Estimated by a model fitted to DFT

film of Al(111) (Fm-3m) on BeO(0001)A (P6$_{3}$mc) by surrogate r²SCAN+rVV10 (remark: this method failed a lab check: work of separation) => interface separation energy 2 J m⁻²
film of VIr$_{3}$(111) (Pm-3m) on ZrGe$_{2}$(010) (Cmcm) by surrogate r²SCAN+rVV10 => interface separation energy 3.8 J m⁻²
film of Lu(0001) (P6$_{3}$/mmc) on CoSn$_{2}$(110) (I4/mcm) by surrogate r²SCAN+rVV10 => interface separation energy 2.9 J m⁻²
film of MoP$_{2}$(010) (Cmc2$_{1}$) on Y$_{2}$SiO$_{5}$(11-1) (C2/c) by surrogate r²SCAN+rVV10 (remark: this method failed a lab check: work of separation) => interface separation energy 0.7 J m⁻²
I4/mcm Fe2B(101) on P41212 SiO2(001) by surrogate r²SCAN+rVV10 (remark: this method failed a lab check: work of separation) => interface separation energy 1.8 J m⁻²
film of CaTe(100) (Fm-3m) on SrIn$_{2}$O$_{4}$(001) (Pnma) by surrogate r²SCAN+rVV10 => interface separation energy 0.9 J m⁻²
film of Y$_{3}$Ge$_{5}$(001) (Fdd2) on ErSb(100) (Fm-3m) by surrogate r²SCAN+rVV10 => interface separation energy 1.1 J m⁻²
film of SnSb$_{2}$Te$_{4}$(0001) (R-3m) on GeSb$_{2}$Te$_{4}$(0001) (R-3m) by surrogate r²SCAN+rVV10 => interface separation energy 0.3 J m⁻²
film of MoSi$_{2}$(001) (I4/mmm) on SrF$_{2}$(110) (Fm-3m) by surrogate r²SCAN+rVV10 (remark: this method failed a lab check: work of separation) => interface separation energy 0.6 J m⁻²
Fm-3m Al(111) on P4/nmm PrOI(001) by surrogate r²SCAN+rVV10 (remark: this method failed a lab check: work of separation) => interface separation energy 0.2 J m⁻²
TiAl(101) on ZnWO4(010) (wolframite structure) by surrogate r²SCAN+rVV10 (remark: this method failed a lab check: a work of adhesion's change between two substrates) => work of interfacial separation per unit area 2 J m⁻²
Sr-terminated SrMoO$_{3}$(001) (cubic perovskite type)–CuAu(101) interface by surrogate r²SCAN+rVV10 (remark: this method has passed no lab check, and failed one on pairs that react) => work of interfacial separation per unit area 1.3 J m⁻²
film of CuSe$_{2}$(101) (Pnnm) on TmIn$_{3}$(100) (Pm-3m) by surrogate r²SCAN+rVV10 => interface separation energy 2.1 J m⁻²
C2/m Nb2Se(100) on P-43m Cu3VSe4(110) by surrogate r²SCAN+rVV10 (remark: this method failed a lab check: work of separation) => interface separation energy 1.2 J m⁻²
film of Ru(0001) (P6$_{3}$/mmc) on PaIr$_{3}$(100) (Pm-3m) by surrogate r²SCAN+rVV10 => interface separation energy 4.9 J m⁻²
film of HgIn(01-12) (R-3m) on WC(11-20) (P-6m2) by surrogate r²SCAN+rVV10 => interface separation energy 2.3 J m⁻²
film of ZrGe(110) (Pnma) on Bi$_{2}$SiO$_{5}$(100) (Cmc2$_{1}$) by surrogate r²SCAN+rVV10 (remark: this method failed a lab check: work of separation) => interface separation energy 2.3 J m⁻²
film of Y$_{3}$Ge$_{5}$(001) (Fdd2) on WN(10-10) (P-6m2) by surrogate r²SCAN+rVV10 => interface separation energy 1.2 J m⁻²
Mo-terminated Mo$_{3}$Si(001) (A15 type)–Pd(001) interface by surrogate r²SCAN+rVV10 (remark: this method has passed no lab check, and failed one on pairs that react) => work of interfacial separation per unit area 4.4 J m⁻²
film of Li$_{2}$ZrF$_{6}$(10-10) (P-31m) on SrSi$_{6}$N$_{8}$(100) (Imm2) by surrogate r²SCAN+rVV10 => interface separation energy 1.7 J m⁻²
film of In(001) (I4/mmm) on Na(100) (Im-3m) by surrogate r²SCAN+rVV10 => interface separation energy 0.9 J m⁻²
Pm-3m ScAl3(100) on Fm-3m NiSi2(110) by surrogate r²SCAN+rVV10 => interface separation energy 2.3 J m⁻²
film of ThIr$_{5}$(10-10) (P6/mmm) on SrGeTeO$_{6}$(11-20) (P312) by surrogate r²SCAN+rVV10 (remark: this method failed a lab check: work of separation) => interface separation energy 3.6 J m⁻²
film of Ti$_{2}$GaC(10-10) (P6$_{3}$/mmc) on CuRhO$_{2}$(10-14) (R-3m) by surrogate r²SCAN+rVV10 (remark: this method failed a lab check: work of separation) => interface separation energy 3.4 J m⁻²
R-3c Ni3C(01-12) on P63/mmc Ru(10-11) by surrogate r²SCAN+rVV10 => interface separation energy 4.5 J m⁻²
Sn(100) on LiCl(001) (rock salt structure) by surrogate r²SCAN+rVV10 (remark: this method failed a lab check: a work of adhesion's change between two substrates) => work of interfacial separation per unit area 0.3 J m⁻²
film of Ir(111) (Fm-3m) on CaHBr(001) (P4/nmm) by surrogate r²SCAN+rVV10 (remark: this method failed a lab check: work of separation) => interface separation energy 0.4 J m⁻²
LaInO$_{3}$(001) (orthorhombic perovskite type)–Ce(001) interface by surrogate r²SCAN+rVV10 (remark: this method failed a lab check: a work of adhesion's change between two substrates) => work of interfacial separation per unit area 3 J m⁻²
Pt(111) on Si2N2O(110) (sinoite structure) by surrogate r²SCAN+rVV10 (remark: this method failed its lab check) => work of interfacial separation per unit area 1.9 J m⁻²
film of Nb$_{4}$O$_{5}$(100) (P4$_{2}$/nmc) on BeO(11-20) (P6$_{3}$mc) by surrogate r²SCAN+rVV10 (remark: this method failed a lab check: work of separation) => interface separation energy 1.3 J m⁻²
film of Au(110) (Fm-3m) on ScPt$_{3}$(110) (Pm-3m) by surrogate r²SCAN+rVV10 => interface separation energy 3.8 J m⁻²
film of ZrSi$_{2}$(021) (Cmcm) on CuInSe$_{2}$(101) (I-42d) by surrogate r²SCAN+rVV10 (remark: this method failed a lab check: work of separation) => interface separation energy 1.1 J m⁻²